The numbers that follow are not calculations or measurements: all are machine-learned estimates of what the specified method would give. Some random noise has been added.

Next is the Cr(110)/Zr-ended Zr2SnC(0001) (211 MAX structure) boundary decorated with F at an areal density of 12.2 nm^-2 (remark: this method has passed no lab check, and failed one on pairs that react), where ML-estimated r2SCAN+rVV10 puts the relaxed interfacial work of separation at 0.8 J/m².
In the case of the Ir(001)/Y2O3(110) (bixbyite structure) interface with an amount of B equivalent to 0.90 ML (remark: not checked against measurements), the relaxed separation energy per unit area from ML-estimated r2SCAN is 2.0 J/m².
In ML-estimated r2SCAN+rVV10, the interfacial work of separation (both surfaces relaxed, impurity retained by the one that binds it more strongly) associated with Pt(111) on scheelite-type SrMoO4(001) with Cl at a dose of 1.0e15 cm^-2 trapped beneath the film (remark: this method failed a lab check: a work of adhesion's change between two substrates) is 0.4 J/m2.
For Mg substituting for Ge at the ZrSi2/Ge(110) interface (remark: an idealized interface), the segregation energy per dopant atom at the ML-estimated r2SCAN level of theory is about -1.7 eV.
Estimated relaxed work of adhesion for a film of Tl(0001) on TaN-ended Ta2N(11-21) (ε-Fe2N structure) with 4.9e14 atoms/cm² of N at the interface (remark: not checked against measurements) (ML-estimated r2SCAN): 0.3 J/m².
The binding energy (energy released when two neutral defects form a neutral pair) obtained with ML-estimated HSE06 for the nearest-neighbour pair of substitutional Mo on the Hf site and a single C atom replacing O in monoclinic HfO2 is about 2.92 eV.
ML-estimated HSE06 | an extra Ag atom between lattice sites held at the Mg3V complex in Ge | sequential binding energy (energy with which the preformed neutral cluster holds one further neutral interstitial) | about 3.0 eV
The ML-estimated HSE06 data give the defect-pair binding energy (all species neutral, positive for attraction) for Fe occupying one Zn site in the first coordination shell of Te on the S sublattice in ZnS as 0.7 eV.
For the relaxed adhesion energy (work per area to split the interface, minimized over which surface keeps the impurity) of the V(110)/rock salt-type NaF(001) junction incorporating C at a coverage of 0.50 ML (remark: this method failed a lab check: a work of adhesion's change between two substrates), ML-estimated r2SCAN+rVV10 yields 0.7 J/m².
With ML-estimated r2SCAN, the segregation energy per atom (most stable interface position minus a position inside the semiconductor) for the amorphous Hf0.7Ga0.3O1.85/SiGe3(001) heterointerface hosting substitutional P on the Si site (remark: an idealized interface; a learned potential made the glass) is -0.79 eV.
Result for a pair of adjacent defects in monolayer WS2 comprising an extra W atom on the monolayer and As on the W sublattice, ML-estimated HSE06 level, neutral binding energy (referenced to the two isolated neutral defects, positive if pairing is favoured): 3.37 eV.
Note on a single H atom replacing N next to Sb at a site normally held by N in AlN: binding energy (separated minus paired, all defects neutral) with ML-estimated HSE06 is 0.8 eV.
For the vacancy-centred Al2CV cluster in Ge, we find the ML-estimated HSE06 total complex binding energy (summed formation energies of the neutral constituents minus that of the neutral cluster) to be 0.88 eV.
Note that the ML-estimated HSE06 defect-pair binding energy (all species neutral, positive for attraction) for a single Ba atom replacing Be adjacent to H substituting for O in wurtzite BeO is 2.0 eV.
Checked the ML-estimated r2SCAN+rVV10 relaxed work of separation (impurity left on the energetically preferred surface) for the In(101)/VC(001) (rock salt structure) interface with 9.3e14 B atoms per square centimetre (remark: this method has passed no lab check, and failed one on pairs that react) and got about 1.4 J/m2.
The ML-estimated HSE06 capture energy (drop in energy on adding one neutral interstitial to the neutral cluster) for an interstitial B atom held at a vacancy decorated with four In on adjacent substitutional sites in germanium is 1.8 eV.
